Rough figures, taken from calculations and perturbed at random

Crystal & Symmetry & Case & Functional & Remark & Result \\
\hline
α-quartz O2Si & P3221 & bromine interstitial migration, singly positive & approximate HSE06 & - & Em along [0 0 1] 0.52 eV \\
wurtzite OZn & P63mc & sulfur-nitrogen pair (S_{O}–N_{O}) & approximate HSE06 & N_O–S_O(+4) may not be converged; N_O–S_O can rearrange into a lower defect; the host may rearrange around N_O(+3) & pairing energy for N_{O}^{+3} + S_{O}^{0} + h⁺ -> (N_{O}–S_{O})^{+4} (energy cost of separating the pair) 0.21 eV \\
monoclinic HfO2 & P21/c & Sn on Hf's site next to interstitial Li & approximate HSE06 & - & pairing energy for Sn_{Hf}^{-2} + Li_{i}^{+1} -> (Sn_{Hf}–Li_{i})^{-1} (energy cost of separating the pair) 0.85 eV \\
monoclinic O2Zr & P21/c & vacancy-carbon pair (V_{O}–C_{O}) & approximate HSE06 & - & pairing energy for C_{O}^{-2} + V_{O}^{+1} -> (C_{O}–V_{O})^{-1} (energy cost of separating the pair) 0.99 eV \\
ZB AsGa & - & sulfur-beryllium pair (S_{As}–Be_{Ga}) & approximate HSE06 & - & pairing energy for Be_{Ga}^{-1} + S_{As}^{+1} -> (Be_{Ga}–S_{As})^{0} (energy cost of separating the pair) 0.27 eV \\
InGaZnO4 & P2/m & Si on Ga's site next to Sn on In's site, an ordered alloy & approximate HSE06 & - & pairing energy for neutral pair from neutral constituents (energy cost of separating the pair) -0.81 eV \\
ordered Hf0.5Zr0.5O2 & Pc & zirconium–oxygen divacancy (V_{Zr}–V_{O}), ordered arrangement of the alloy atoms & approximate HSE06 & v_Zr can rearrange into a lower defect & pairing energy for V_{O}^{+2} + V_{Zr}^{-4} -> (V_{O}–V_{Zr})^{-2} (energy cost of separating the pair) 2.65 eV \\
4H-CSi & - & phosphorus-fluorine pair (P_{C}–F_{C}) & approximate HSE06 & - & pairing energy for F_{C}^{-1} + P_{C}^{+1} -> (F_{C}–P_{C})^{0} (energy cost of separating the pair) 1.6 eV \\